Surrogate-model predictions

P63/mmc Pt2Si3(0001) on Pm-3m TiRu(111)
functional: ML-estimated r2SCAN+rVV10
work of separation: 5.2 J m⁻²

Rh(111) on ZnF2(110) (rutile structure)
functional: ML-estimated r2SCAN+rVV10
remark: this method failed a lab check: a work of adhesion's change between two substrates
work of separation: 0.77 J m⁻²

NbB2(10-11) grown on Ti2AlN(10-10)
functional: ML-estimated r2SCAN+rVV10
work of separation: 1.93 J m⁻²

Au(100) grown on hexagonal CdSe(11-20)
functional: ML-estimated r2SCAN+rVV10
remark: this method failed a lab check: work of separation
work of separation: 0.97 J m⁻²

Ca4P2O(001) grown on LiC(101)
functional: ML-estimated r2SCAN+rVV10
work of separation: 0.65 J m⁻²

Cmcm Nb2B3(010) on P4132 Ta3Al2C(100)
functional: ML-estimated r2SCAN+rVV10
work of separation: 5.09 J m⁻²

P63mc Ru7B3(0001) on Fm-3m CoSi2(111)
functional: ML-estimated r2SCAN+rVV10
work of separation: 4.72 J m⁻²

Os(0001)/Mg-terminated aluminium diboride-type MgB2(0001) stack
functional: ML-estimated r2SCAN+rVV10
remark: this method has passed no lab check, and failed one on pairs that react
work of separation: 3.61 J m⁻²

Sb2Te3(0001) grown on RbSmSe2(0001)
functional: ML-estimated r2SCAN+rVV10
work of separation: 0.31 J m⁻²

I4/mcm Hf2Si(101) on Fm-3m VH2(111)
functional: ML-estimated r2SCAN+rVV10
work of separation: 2.72 J m⁻²

YGa2(0001) grown on YSF(0001)
functional: ML-estimated r2SCAN+rVV10
remark: this method failed a lab check: work of separation
work of separation: 1.52 J m⁻²

Er(10-10) grown on Cd(10-11)
functional: ML-estimated r2SCAN+rVV10
work of separation: 2.31 J m⁻²

CaIn2P2(0001) grown on ZnSe(111)B
functional: ML-estimated r2SCAN+rVV10
work of separation: 1.08 J m⁻²

Ni3Sn4(20-1) grown on Ba2ZnN2(101)
functional: ML-estimated r2SCAN+rVV10
remark: this method failed a lab check: work of separation
work of separation: 1.48 J m⁻²

Pnnm OsSb2(101) on P-31m Li2ZrF6(10-10)
functional: ML-estimated r2SCAN+rVV10
work of separation: 0.38 J m⁻²

Sc2C(0001) grown on Ba2SnO4(001)
functional: ML-estimated r2SCAN+rVV10
remark: this method failed a lab check: work of separation
work of separation: 1.32 J m⁻²

Pnma IrGe(101) on Pnma PdSi(011)
functional: ML-estimated r2SCAN+rVV10
work of separation: 2.7 J m⁻²

P4mm BaTiO3(110) on I-42m Cu2ZnGeSe4(001)
functional: ML-estimated r2SCAN+rVV10
work of separation: 0.69 J m⁻²

HoNiSb(110) grown on YF3(010)
functional: ML-estimated r2SCAN+rVV10
work of separation: 0.8 J m⁻²

Zn(10-10) grown on Ir(110)
functional: ML-estimated r2SCAN+rVV10
work of separation: 4.15 J m⁻²

RbErO2(10-14) grown on Sn2S3(101)
functional: ML-estimated r2SCAN+rVV10
work of separation: 0.4 J m⁻²

Pnma NiSi(001) on I4/mmm Sr4P2O(001)
functional: ML-estimated r2SCAN+rVV10
remark: this method failed a lab check: work of separation
work of separation: 1.46 J m⁻²

Cu(100) grown on PdTe2(0001)
functional: ML-estimated r2SCAN+rVV10
work of separation: 1.76 J m⁻²

SrNbO3(010) grown on BaNb2O6(021)
functional: ML-estimated r2SCAN+rVV10
remark: this method failed a lab check: work of separation
work of separation: 1.44 J m⁻²